These calculated values have been blurred a little, so none is exact

Q: What does approximate HSE06 give for Pt atom at an interstitial site in charge state +2 in HfSiO4 in I41/amd (zircon-type)?
A: The hopping barrier for long-range diffusion (along [0 0 1]) is 1.38 eV.

Task: estimate the approximate r2SCAN result for Cl_i^+1 in BeO in P63mc (wurtzite).
Answer: activation energy for migration (within the (0 0 1) plane) 2.02 eV

Task: estimate the approximate r2SCAN result for Ca interstitial with charge +2 in YOF in R-3m (rhombohedral) (remark: In r2SCAN the search met a form with two or more host atoms on other elements' sites, 2.2 eV under the path's top).
Answer: migration barrier (in all three dimensions) 3.99 eV

Task: estimate the approximate r2SCAN result for Zr migration by the interstitial mechanism in BAs in F-43m (zinc-blende, charge 0).
Answer: migration enthalpy (in all three dimensions) 2.29 eV

Q: What does approximate r2SCAN give for vacancy-mediated Mo diffusion in Ag in Fm-3m (fcc, on Ag's site, paired with a vacancy of Ag)?
A: The energy barrier for diffusion (excluding formation) (in all three dimensions) is 0.9 eV.

Q: What does approximate HSE06 give for the 0 state of Sn on interstitial sites in zinc-blende AlAs?
A: The migration barrier (in all three dimensions) is 1.02 eV.

Task: estimate the approximate HSE06 result for P(i)^-1 in Si3N4 (β-phase).
Answer: migration enthalpy (along [0 0 1]) 0.43 eV

Task: estimate the approximate r2SCAN result for the interstitial Ta atom [+2] in YF3 in Pnma (orthorhombic, unpaired electrons: 1).
Answer: long-range migration barrier (along [0 1 0]) 1.87 eV

Task: estimate the approximate r2SCAN result for Mn(i) in charge state +2 in InGaAs2 (ordered zinc-blende, unpaired electrons: 5).
Answer: rate-limiting migration barrier (within the (0 0 1) plane) 0.17 eV

Q: What does approximate r2SCAN give for O migration by the interstitial mechanism in SiC in P63mc (4H, charge 0)?
A: The activation energy for migration (within the (0 0 1) plane) is 2.84 eV.

Q: What does approximate r2SCAN give for Na in interstitial configuration in the +1 charge state in GaSb (zinc-blende)?
A: The energy barrier for diffusion (excluding formation) (in all three dimensions) is 1.14 eV.

Task: estimate the approximate r2SCAN result for C_O with a neighbouring V_O in the 0 charge state in MgO (rock-salt, unpaired electrons: 2) (remark: If the spin changes on the way, to 0 unpaired electrons, the barrier in r2SCAN could be as low as 3.45 eV; If the spin changes on the way, to 0 unpaired electrons, the barrier in HSE06 could be as low as 3.22 eV).
Answer: migration barrier (in all three dimensions) 4.28 eV